ML estimates.

[ML-r²SCAN+rVV10] amorphous silicon aluminum boron oxynitride (Si0.48Al0.42B0.1O1.287N0.302) (remark: a learned potential made the glass): Young modulus = 116 GPa
[ML-r²SCAN+rVV10] amorphous Se0.59Te0.33As0.08 (remark: a learned potential made the glass): Young modulus = 15.5 GPa
[ML-r²SCAN+rVV10] amorphous Ge0.43Te0.39S0.18 (remark: a learned potential made the glass): Young modulus = 26.9 GPa
[ML-r²SCAN+rVV10] amorphous strontium-sulfur (10 at.% Sr and 90 at.% S) (remark: a learned potential made the glass): Young modulus = 12.9 GPa
[ML-r²SCAN+rVV10] amorphous silicon barium oxynitride (Si0.82Ba0.18O1.687N0.089) (remark: a learned potential made the glass): Young modulus = 62 GPa
[ML-r²SCAN+rVV10] amorphous Ge26Sb28Se46 (remark: a learned potential made the glass): Young modulus = 25.7 GPa
[ML-r²SCAN+rVV10] amorphous Zr60Al23Sn17 oxide (remark: a learned potential made the glass): Young modulus = 140 GPa
[ML-r²SCAN+rVV10] amorphous Fe0.79H0.13Zn0.08 (mass density 1.685 g cm⁻³) (remark: a learned potential made the glass): Young modulus = 119 GPa
[ML-r²SCAN+rVV10] amorphous hafnium aluminum oxynitride (Hf0.72Al0.28O0.744N0.744) (remark: a learned potential made the glass): Young modulus = 168 GPa
[ML-r2SCAN] amorphous Co0.74P0.26 (remark: a learned potential made the glass; the modulus is about 15% above a fully relaxed glass's): Young modulus = 173 GPa
[ML-r²SCAN+rVV10] amorphous In67Bi33 oxide (remark: a learned potential made the glass): Young modulus = 73 GPa
[ML-r2SCAN] amorphous Fe0.66B0.14Al0.1Ti0.1 (remark: a learned potential made the glass; the modulus is about 15% above a fully relaxed glass's): Young modulus = 149 GPa
[ML-r²SCAN+rVV10] amorphous S0.54Se0.33In0.13 (remark: a learned potential made the glass): Young modulus = 16.4 GPa
[ML-r²SCAN+rVV10] amorphous Y34La31Al27Sr8 oxynitride with 20% N (remark: a learned potential made the glass): Young modulus = 92 GPa
[ML-r2SCAN] amorphous Zr0.66Co0.34 (remark: a learned potential made the glass; the modulus is about 15% above a fully relaxed glass's): Young modulus = 76 GPa
[ML-r²SCAN+rVV10] amorphous S0.83Se0.13Al0.04 (remark: a learned potential made the glass): Young modulus = 10.7 GPa
[ML-r²SCAN+rVV10] amorphous Al0.5La0.29Y0.12Hf0.09O1.54 (remark: a learned potential made the glass): Young modulus = 107 GPa
[ML-r²SCAN+rVV10] amorphous W51Al30Bi19 oxynitride with 23% N (remark: a learned potential made the glass): Young modulus = 75 GPa
[ML-r²SCAN+rVV10] amorphous Si71P19Al10 oxide (remark: a learned potential made the glass): Young modulus = 64 GPa
[ML-r²SCAN+rVV10] amorphous Se0.64Sb0.23Te0.11As0.02 (remark: a learned potential made the glass): Young modulus = 18.4 GPa
[ML-r²SCAN+rVV10] a-Si0.49Ti0.42Al0.09Ox (remark: a learned potential made the glass): Young modulus = 75 GPa
[ML-r²SCAN+rVV10] amorphous Hf67Al25Ta8 oxide (remark: a learned potential made the glass): Young modulus = 150 GPa
[ML-r²SCAN+rVV10] amorphous As3Se79Te18 (remark: a learned potential made the glass): Young modulus = 13.4 GPa
[ML-r²SCAN+rVV10] amorphous Ge39Sb9Te52 (remark: a learned potential made the glass): Young modulus = 27.0 GPa
[ML-r²SCAN+rVV10] amorphous Al0.42Sr0.23Y0.2Nb0.15O1.53 (remark: a learned potential made the glass): Young modulus = 91 GPa
[ML-r²SCAN+rVV10] amorphous B0.59Ta0.41O1.91 (remark: a learned potential made the glass): Young modulus = 62 GPa
[ML-r²SCAN+rVV10] amorphous As0.42Te0.26Se0.26Sb0.06 (remark: a learned potential made the glass): Young modulus = 18.3 GPa
[ML-r²SCAN+rVV10] amorphous Nb0.52Hf0.24Al0.14Si0.1O2.19 (remark: a learned potential made the glass): Young modulus = 88 GPa
[ML-r²SCAN+rVV10] amorphous Cu71Si29 oxide (remark: a learned potential made the glass): Young modulus = 69 GPa
[ML-r²SCAN+rVV10] amorphous Nb0.69Y0.31O2.19 (remark: a learned potential made the glass): Young modulus = 85 GPa
[ML-r²SCAN+rVV10] amorphous Ta0.74Hf0.2Ge0.06O2.37 (remark: a learned potential made the glass): Young modulus = 98 GPa
[ML-r²SCAN+rVV10] amorphous B0.44Si0.31Y0.25O1.66 (remark: a learned potential made the glass): Young modulus = 68 GPa